Estimates for ideal, clean interfaces

Li(110) on a NiGe(210) substrate; ML-r2SCAN+rVV10 (remark: this method has passed no lab check, and failed one on pairs that react); ideal work of separation (W_sep) 2.1 J m-2
Pna2_1 MgSiN2(100) deposited on P6_3/mmc BaAgSb(10-12); ML-r2SCAN+rVV10; separation work 1.4 J m-2
Cmc2_1 Ca3Ti2O7(100) deposited on Pm-3m ScF3(110); ML-r2SCAN+rVV10; separation work 0.9 J m-2
Fm-3m YB12(111) deposited on P312 SrGeTeO6(11-20); ML-r2SCAN+rVV10 (remark: this method failed a lab check: work of separation); separation work 2.7 J m-2
P4_12_12 TeO2(110) deposited on I4_1/a CaWO4(112); ML-r2SCAN+rVV10; separation work 0.8 J m-2
Pm-3m CoGa(111) deposited on P6_322 Ni3N(0001); ML-r2SCAN+rVV10; separation work 4 J m-2
Cmcm TiSi2(021) deposited on I4/mmm TiGa3(112); ML-r2SCAN+rVV10; separation work 2.3 J m-2
I4/m Nb4N5(001) deposited on P6/mmm YB2(10-11); ML-r2SCAN+rVV10; separation work 2.6 J m-2
Pm-3m HfRu(111) on Fm-3m ScAs(100); ML-r2SCAN+rVV10; separation work 2.7 J m-2
Pmmn Cu3Al(100) deposited on Fm-3m PbTe(111); ML-r2SCAN+rVV10 (remark: this method failed a lab check: work of separation); separation work 0.8 J m-2
P6_3/mmc V2AlC(10-10) deposited on Fm-3m SrSe(100); ML-r2SCAN+rVV10 (remark: this method failed a lab check: work of separation); separation work 0.4 J m-2
C2/m TaAs2(10-1) deposited on P-3m1 MgBr2(0001); ML-r2SCAN+rVV10 (remark: this method failed a lab check: work of separation); separation work 0.2 J m-2
P6_3/mmc Pt2B(10-10) deposited on P6_3/mmc ScAl3C3(0001); ML-r2SCAN+rVV10 (remark: this method failed a lab check: work of separation); separation work 2.8 J m-2
Pm-3m NdB6(111) on Pm-3m TbZn(111); ML-r2SCAN+rVV10; separation work 2.3 J m-2
P6_3/mmc LiO(0001) deposited on R3m MoS2(0001); ML-r2SCAN+rVV10; separation work 0.4 J m-2
R3m CsGeI3(11-20) deposited on Pnma LaYO3(100); ML-r2SCAN+rVV10; separation work 0.5 J m-2